{"compound": "Mo₄HN", "space_group": "C2/m", "method": "ML-r2SCAN", "RMS Fermi velocity [×10⁵ m/s]": 5.0}
{"compound": "CuGaSeS", "space_group": "I2₁2₁2₁", "method": "ML-r2SCAN", "largest longitudinal piezoelectric stress constant [C m⁻²]": 0.0}
{"compound": "ScBiBr₆", "space_group": "R-3", "method": "ML-r²SCAN+U shifted to the HSE06 gap", "Abbe number": 13}
{"compound": "Cu₂ScY₂S₆", "space_group": "C2/m", "method": "ML-r2SCAN", "Fermi-level spin polarization magnitude [%]": 42}
{"compound": "Ce₂Ni₂Zn", "space_group": "Immm", "method": "ML-r2SCAN", "elastic stiffness C44 [GPa]": 19}
{"compound": "Mn₆Fe₂O₉", "space_group": "P-31m", "method": "ML-r²SCAN+U", "modulus of elasticity in tension [GPa]": 167}
{"compound": "MnAu4Al", "space_group": "Cm", "method": "ML-r2SCAN", "interband part of Im ε(ω) at a photon energy of 2 eV": 17}
{"compound": "junction between In₀.₆₂₅Al₀.₃₇₅P₀.₃₇₅Sb₀.₆₂₅ and In₀.₁₂₅Al₀.₈₁₂₅Ga₀.₀₆₂₅As₀.₅₆₂₅Sb₀.₄₃₇₅, strained to InAs₀.₆₈₇₅P₀.₃₁₂₅ (001)", "method": "ML-HSE06 with spin–orbit coupling", "predicted band gap E_g of In₀.₆₂₅Al₀.₃₇₅P₀.₃₇₅Sb₀.₆₂₅ [eV]": 1.0}
{"compound": "CaIn(ScO₃)₂", "space_group": "R-3", "method": "ML-r2SCAN", "interband part of Im ε(ω) at a photon energy of 1.5 eV": 1.1}
{"compound": "AcSb₃S₆", "space_group": "Pm", "method": "ML-r²SCAN+rVV10", "density [g/cm^3]": 5.0}
{"compound": "CaY₂Sb₂Se₅", "space_group": "Pnma", "method": "ML-r²SCAN+rVV10 shifted to the HSE06 gap", "589 nm absorption coefficient due to k-conserving transitions [per μm]": 23}
{"compound": "ScCu₂", "space_group": "Fd-3m", "method": "ML-r2SCAN", "remark": "probably metallic, and in good metals electrons carry most of the heat", "κ_min [W/(m K)]": 1.0}